At the ML-r2SCAN+rVV10 level, C₁₂H₃₆AlCl₃O₆S₆ in R3̄, rhombohedral shows an estimated band gap of 4.60 eV.

According to ML-r²SCAN, Ag2 Cs1 K1 Np2 S6 in P-1, triclinic has an estimated band gap of 0.88 eV.

At the ML-r2SCAN+rVV10 level, CuC<sub>4</sub>NH<sub>3</sub>I in P-1, triclinic shows an estimated band gap of 0.91 eV.

At the ML-r²SCAN level, Al2 Ba2 Ni1 P3 in P6<sub>3</sub>/mmc, hexagonal shows an estimated band gap of 0.00 eV.

At the ML-r²SCAN level, Cu1 Fe1 Ru3 Sc4 Ta6 in Cmc2<sub>1</sub>, orthorhombic shows an estimated band gap of 0.00 eV.

At the ML-r²SCAN level, C2 La2 W1 in P4<sub>2</sub>/mnm, tetragonal shows an estimated band gap of 0.00 eV.

At the ML-r²SCAN level, P1 Pd1 Y1 in P6<sub>3</sub>/mmc, hexagonal shows an estimated band gap of 0.00 eV.

At the ML-r²SCAN level, Ca1 Ge3 Se4 in P-3m1, trigonal shows an estimated band gap of 0.64 eV.

According to ML-r²SCAN, Cs2CuN in I222 has an estimated band gap of 0.37 eV.

At the ML-r2SCAN+rVV10 level, Al1 Cu1 Se4 Sn1 in Imma, orthorhombic shows an estimated band gap of 0.16 eV.

At the ML-r²SCAN level, As1 C1 Mn1 V1 in P-3m1, trigonal shows an estimated band gap of 0.00 eV.

At the ML-r2SCAN+rVV10 level, As3 Ce1 Fr1 Sb3 Se14 in I4<sub>1</sub>22, tetragonal shows an estimated band gap of 0.62 eV.